Machine-learning estimates, not calculations

Within surrogate r2SCAN+rVV10, an orthorhombic NdGaO3(001)/cubic TiPtSn(110) junction is found to have an interfacial work of separation of 2.1 J/m².